# Properties predicted by machine learning for possibly hypothetical materials (not simulated directly)

formula	symmetry	case	method	remark	(1+/0) defect level above the top of the valence band [eV]
indium vanadate (InVO₄)	P2/c, No. 13	Ru_In center	ML-HSE06	further charges may be stable	1.86
Rb₂LaNpO₆	Fm3̄m, No. 225	Tm_La center	ML-r2SCAN with HSE06 band edges	further charges may be stable; 4f levels left out	0.66
CaB₄S₇	Pmn2₁, No. 31	Cu_Ca center	ML-DD-RSH-CAM	further charges may be stable	0.42
CsK₃Sb₂O₅	Cm, No. 8	Oᵢ center	ML-r2SCAN with HSE06 band edges	further charges may be stable	0.50
MgS	Fm-3m	I on S's site	ML-DD-RSH-CAM	further charges may be stable	4.29
TiO2	P21/c	interstitial H	ML-r2SCAN with HSE06 band edges	further charges may be stable	3.35
calcium metagermanate (CaGeO₃)	Pnma, No. 62	Hᵢ center	ML-DD-RSH-CAM	further charges may be stable	5.07
RaSrGa4O8	Imm2	O vacancy	ML-r2SCAN+rVV10 with HSE06 band edges	further charges may be stable	2.48
Sr3(VO4)2	R-3m	interstitial O	ML-r2SCAN with HSE06 band edges	further charges may be stable	1.22
hafnium disulfide (HfS₂)	P3̄m1, No. 164	Liᵢ center	ML-r2SCAN+rVV10 with HSE06 band edges	further charges may be stable	1.84
zinc fluoride (ZnF₂)	P4₂/mnm, No. 136	Liᵢ center	ML-DD-RSH-CAM	further charges may be stable	8.60
Y₂W₂O₉	P6₃22, No. 182	Zr_Y center	ML-HSE06	further charges may be stable	3.88
Rb₆InP₃	P1, No. 1	Pᵢ center	ML-r2SCAN+rVV10 with HSE06 band edges	further charges may be stable	0.48
SrLuSi₄N₇	P6₃mc, No. 186	Srᵢ center	ML-r2SCAN with HSE06 band edges	further charges may be stable	3.93
lanthanum sesquisulfide (La₂S₃)	C2/m, No. 12	F_S center	ML-HSE06	further charges may be stable	2.59
Cu₆NbVTe₈	P4̄2m, No. 111	Cr_Cu center	ML-r2SCAN+rVV10 with HSE06 band edges	further charges may be stable	0.26